# Values estimated by a neural network for possibly hypothetical materials

When N replacing O in U$_2$Zn$_3$Sr$_3$O$_{12}$ (Ia$\bar{3}$d) is calculated with ML-DD-RSH-CAM (remark: further charges may be stable), the transition level above valence band (0/-1) is 3.11 eV.